Machine-learning estimates for materials that may not exist

compound	functional	W_ad (unrelaxed) [J m⁻²]
monolayer WSSe (Se side down) on Ni(110)	ML-r2SCAN+rVV10	1.23
Td-MoTe2–ML MoSe2 interface	ML-r2SCAN+rVV10	0.27
VN (100)–ML SnSe interface	ML-r2SCAN+rVV10	0.69
Pt (111)–ML WSe2 interface	ML-r2SCAN+rVV10	0.94
NiSi2 (111)–ML SnSe interface	ML-r2SCAN+rVV10	0.98
monolayer WSSe (Se side down) on NiSi2(110)	ML-r2SCAN+rVV10	0.36
Zr (10-10)–ML GaSe interface	ML-r2SCAN+rVV10	5.28
monolayer InSe on Ag(111)	ML-r2SCAN+rVV10	0.59
CoSi2 (110)–ML ZrS2 interface	ML-r2SCAN+rVV10	0.78
Co (10-10)–ML MoS2 interface	ML-r2SCAN+rVV10	1.35
Pb (111)–ML SnS2 interface	ML-r2SCAN+rVV10	0.50
TaN (110)–ML α-In2Se3 (octahedral In down) interface	ML-r2SCAN+rVV10	4.54
Sb (01-12)–ML InSe interface	ML-r2SCAN+rVV10	0.30
TaN (100)–ML WSi2N4 interface	ML-r2SCAN+rVV10	0.76
Pt (111)–ML SnSe interface	ML-r2SCAN+rVV10	1.91
Cd (10-10)–ML GeSe interface	ML-r2SCAN+rVV10	0.55